# Estimates from a network trained on simulations (not calculations)

Q: What does ML-r2SCAN give for NbO (P6222)?
A: The phonon free energy at 600 K is -49 meV per atom.